Surrogate-model predictions

Pm-3m VIr3(110) on I4/mmm RbAgO(110) | surrogate r2SCAN+rVV10 (remark: this method failed a lab check: work of separation) | work of separation: 1.64 J/m²
W(110) (Im3̄m)/trigonal SrZn₂P₂(101̄1) | surrogate r2SCAN+rVV10 (remark: this method failed a lab check: work of separation) | work of separation: 1.97 J/m²
I-4 Zr3Te(100) on Cmcm Sr3Sn2O7(100) | surrogate r2SCAN+rVV10 (remark: this method failed a lab check: work of separation) | work of separation: 1.82 J/m²
tetragonal Ti₅Te₄(100)/orthorhombic ZrPtGe(100) | surrogate r2SCAN+rVV10 | work of separation: 1.8 J/m²